Q: What does ML-r²SCAN give for amorphous Hf58La29Al13 oxide (remark: a learned potential made the glass)?
A: The static relative permittivity is 20.

Task: estimate the ML-HSE06 result for the Si vacancy in O$_6$Si$_2$SrZn (space group #15) (remark: further charges may be stable).
Answer: (1+/0) donor level above the valence band 1.4 eV

Task: estimate the ML-r²SCAN result for Ag$_7$Cu (space group #225).
Answer: Drude plasma frequency 8.4 eV

Q: What does ML-r²SCAN give for a neutral V vacancy in YVCu4 (space group Pbam) (V-rich)?
A: The defect formation enthalpy ΔH$_f$ is 1.4 eV.